Machine-learning estimates, not calculations

m-HfO2, extra Ni atom between lattice sites directly beside K at an interstitial site | surrogate HSE06 (remark: shallow levels aren't counted) | transition level above valence band (+4/+3): 0.76 eV